Surrogate-model predictions

ML-predicted r²SCAN+rVV10 gives Pnnm CuSe2(101) on I4/mmm In(101) a work of separation of 0.94 J/m².
ML-predicted r²SCAN+rVV10 predicts that rutile-structured MgF2(101) with a V(110) overlayer (remark: this method failed a lab check: a work of adhesion's change between two substrates) has a work of separation of 0.94 J/m².
ML-predicted r²SCAN+rVV10 predicts that Ir(110)/TaIr3(100) has a work of separation of 6.04 J/m².
ML-predicted r²SCAN+rVV10 gives NbB2(10-11)/FeBO3(10-14) (remark: this method failed a lab check: work of separation) a work of separation of 1.45 J/m².
ML-predicted r²SCAN+rVV10 gives Nb3Si(110)/TiSi(110) a work of separation of 4.35 J/m².
ML-predicted r²SCAN+rVV10 gives FeNi3(100)/Ca2Sn(100) (remark: this method failed a lab check: work of separation) a work of separation of 1.9 J/m².
ML-predicted r²SCAN+rVV10 predicts that V(100)/rhombohedral InSe(0001) (remark: this method failed a lab check: work of separation) has a work of separation of 1.84 J/m².
ML-predicted r²SCAN+rVV10 gives Pmmn Cu3Al(100) on F-43m GaSb(111)B (remark: this method failed a lab check: work of separation) a work of separation of 1.37 J/m².
ML-predicted r²SCAN+rVV10 gives Ir3Si(101)/rhombohedral LaAlO3(10-11) (remark: this method failed a lab check: work of separation) a work of separation of 1.39 J/m².
ML-predicted r²SCAN+rVV10 predicts that Nb(110)/ZnSnP2(101) (remark: this method failed a lab check: work of separation) has a work of separation of 2.93 J/m².
ML-predicted r²SCAN+rVV10 gives Mo2C(010)/DyCl3(010) (remark: this method failed a lab check: work of separation) a work of separation of 1 J/m².
ML-predicted r²SCAN+rVV10 predicts that Ni3Se2(10-11)/LiGa(100) has a work of separation of 1.64 J/m².
ML-predicted r²SCAN+rVV10 gives LaMg(110)/Gd2BiO2(101) a work of separation of 1.83 J/m².
ML-predicted r²SCAN+rVV10 gives Co2Si(101)/SrGeTeO6(11-22) (remark: this method failed a lab check: work of separation) a work of separation of 1.94 J/m².
ML-predicted r²SCAN+rVV10 gives BeAl2O4(101)/ZnO(11-20) a work of separation of 1.62 J/m².
ML-predicted r²SCAN+rVV10 predicts that Fm-3m Yb(100) on Cmcm CrB(010) has a work of separation of 2.69 J/m².
ML-predicted r²SCAN+rVV10 gives TiO2(100) [P42/mnm]/TmN(100) a work of separation of 0.73 J/m².
ML-predicted r²SCAN+rVV10 predicts that PdAs2(100)/VFeSb(100) (remark: this method failed a lab check: work of separation) has a work of separation of 2.8 J/m².
ML-predicted r²SCAN+rVV10 predicts that Mo3Te4(10-11)/CdO(100) (remark: this method failed a lab check: work of separation) has a work of separation of 0.56 J/m².
ML-predicted r²SCAN+rVV10 predicts that Cmcm TaB(010) on I41/amd YPO4(100) (remark: this method failed a lab check: work of separation) has a work of separation of 1.75 J/m².
ML-predicted r²SCAN+rVV10 predicts that P4/mmm TiAl(001) on P63/mmc Ta2AlC(0001) has a work of separation of 5.17 J/m².
ML-predicted r²SCAN+rVV10 predicts that ZrMo2(111)/CdTe(100) (remark: this method failed a lab check: work of separation) has a work of separation of 2.39 J/m².
ML-predicted r²SCAN+rVV10 gives fluorite-structured CaF2(110) with a Be(0001) overlayer (remark: this method failed a lab check: a work of adhesion's change between two substrates) a work of separation of 0.35 J/m².
ML-predicted r²SCAN+rVV10 predicts that Nb2B3(010)/Au(110) has a work of separation of 3.51 J/m².